These calculated values have been blurred a little, so none is exact

Compound, Space group, Case, Functional, Result
GaP, F-43m, "H migration by the interstitial mechanism, zinc-blende, charge -1", approximate r²SCAN, Em (3D) 0.51 eV
monoclinic aluminum(III) oxide, "C2/m, no. 12", "Co_i diffusion, θ-phase, charge state 0, unpaired electrons: 1", approximate r²SCAN, migration energy barrier along the [0 1 0] direction 0.02 eV